Surrogate-model predictions

[estimated HSE06 hybrid DFT] beta-Ga2O3 in C2/m, complex formed by the K interstitial and the Fe interstitial: association energy (> 0 is attractive) for Fermi level at the host's own trapped hole's level = -0.56 eV
[ML-estimated HSE06 hybrid DFT] c-BN, complex formed by a N vacancy and a Cl substitutional on N: association energy (> 0 is attractive) for (Cl_N–V_N)^{+3} from Cl_N^{+2} + V_N^{+1} = -1.13 eV
[estimated HSE06 hybrid DFT] alpha-quartz SiO2 in P3221, complex formed by the N interstitial and the F interstitial: association energy (> 0 is attractive) for n-type limit, EF = Ec = -0.5 eV
[estimated HSE06 hybrid DFT] monoclinic InGaZnO4 in P2/m, complex formed by Zn on the Ga site and a S substitutional on O, ordered alloy: association energy (> 0 is attractive) for (S_O–Zn_Ga)^{+3} from S_O^{+4} + Zn_Ga^{-1} = 2.57 eV
[ML-estimated HSE06 hybrid DFT] 4H-SiC in P63mc, Al on Si's site next to N on C's site: association energy (> 0 is attractive) for (Al_Si–N_C)^{0} from Al_Si^{-1} + N_C^{+1} = 0.96 eV
[estimated HSE06 hybrid DFT] zinc-blende GaP in F-43m, interstitial Be next to interstitial H: association energy (> 0 is attractive) for EF = Ev + Eg/2 = 1.57 eV
[ML-HSE06 hybrid DFT] θ-Al2O3, complex formed by the Na interstitial and an As substitutional on Al: association energy (> 0 is attractive) for (As_Al–Na_i)^{+3} from As_Al^{+2} + Na_i^{+1} = -1.05 eV
[ML-predicted HSE06 hybrid DFT] HfO2 in Pca21, Te on O's site next to interstitial F: association energy (> 0 is attractive) for (Te_O–F_i)^{+3} from Te_O^{+4} + F_i^{-1} = 2.01 eV
[ML-HSE06 hybrid DFT] zinc-blende InP in F-43m, complex formed by the H interstitial and a Ga substitutional on P: association energy (> 0 is attractive) for (Ga_P–H_i)^{0} from Ga_P^{-1} + H_i^{+1} = 1.06 eV
[ML-HSE06 hybrid DFT] Si-I, complex formed by the Si self-interstitial and a substitutional Be dopant: association energy (> 0 is attractive) for (Be_Si–Si_i)^{+1} from Be_Si^{-2} + Si_i^{+2} + h⁺ = 3.23 eV
[ML-HSE06 hybrid DFT] wurtzite AlN in P63mc, complex formed by an Y substitutional on Al and an As substitutional on Al: association energy (> 0 is attractive) for (As_Al–Y_Al)^{-2} from As_Al^{-2} + Y_Al^{0} = 0.62 eV
[ML-HSE06 hybrid DFT] m-ZrO2, complex formed by the vanadium interstitial and an As substitutional on O: association energy (> 0 is attractive) for neutral defects = 2.57 eV